These calculated values have been blurred a little, so none is exact

With approximate HSE06, we obtain for Ca on Ga's site next to a vacancy of O in monoclinic Ga2O3 a thermodynamic charge transition level (+1/-1) from the valence band of 3.19 eV.

With approximate HSE06, we obtain for Hf at a La site next to Y at a La site in A-type La2O3 a thermodynamic 0/-1 level above the valence band of 4.34 eV.

Calculations on a complex of a N_O substitution and substitutional nitrogen on the oxygen sublattice in Hf0.5Zr0.5O2 in hafnia's polar orthorhombic form, with Hf and Zr in alternate (001) planes with approximate HSE06 yield a thermodynamic charge transition level (+1/-2) from the valence band of 2.46 eV.

Calculations on La replacing a Zr atom next to Nb replacing a Zr atom in monoclinic ZrO2 with approximate HSE06 (remark: the host may rearrange around La_Zr–Nb_Zr(+2)) yield a (+2/+1) level measured from the valence band maximum of -0.2 eV.

With approximate HSE06, we obtain for Ga substituting for Mg and one Ti atom in place of a host Mg atom on neighbouring sites in rock-salt MgO a ε(+1/-1) referenced to the valence band edge of 5.68 eV.

With approximate HSE06, we obtain for the nearest-neighbour pair of F at a site normally held by O and a single O vacancy in α-quartz SiO2 (remark: F_O–v_O(+3) may not be converged) a transition level above valence band (+3/+1) of 1.55 eV.

With approximate HSE06, we obtain for P on Si's site next to interstitial C in diamond cubic Si a 0/-1 level, VBM-referenced of 0.2 eV.

Calculations on a complex of substitutional Ca on the Al sublattice and Ge in place of one Al atom in alpha-Al2O3 (space group R-3c) with approximate HSE06 (remark: some electrons of Ca_Al–Ge_Al(-3) may be the host's own) yield a location of ε(-2/-3) above the valence band edge of 8.16 eV.

With approximate HSE06, we obtain for the Fe_Ga-Zn_Ga pair in wurtzite GaN an energy of the 0/-1 transition above the valence band top of 0.56 eV.

With approximate HSE06, we obtain for interstitial H next to interstitial H in antiferrodistortive SrTiO3 (remark: sensitive to the host's soft mode; the perfect host can distort, which the reference lacks; at or just beyond a band edge in HSE06) a thermodynamic charge transition level (+2/0) from the valence band of 3.28 eV.

With approximate HSE06, we obtain for silicon on the carbon site beside substitutional silicon on the carbon sublattice in 4H-SiC a location of ε(+1/0) above the valence band edge of 1.54 eV.

Calculations on one H atom in an interstitial position with a single H interstitial as its nearest neighbour in wurtzite AlN with approximate HSE06 yield a transition level above valence band (+2/0) of 2 eV.

With approximate HSE06, we obtain for the V_O-V_O complex in alpha-quartz GeO2 (space group P3121) (remark: at or just beyond a band edge in HSE06) a -1/-2 level, VBM-referenced of 6.08 eV.

Calculations on Si substituting for N paired with a missing N atom in beta-Si3N4 with approximate HSE06 yield a -2/-3 level, VBM-referenced of 6.31 eV.

Calculations on Si on Y's site next to Si on Y's site in cubic Y2O3 (space group Ia-3) with approximate HSE06 yield a transition level for +3/+2 relative to the VBM of 0.54 eV.

Calculations on a complex of the Al_Hf substitutional defect and a single Ti atom replacing Hf at nearest-neighbour separation in polar orthorhombic HfO2 with approximate HSE06 (remark: the host may rearrange around Al_Hf–Ti_Hf(+1)) yield a transition level above valence band (+1/0) of 0.56 eV.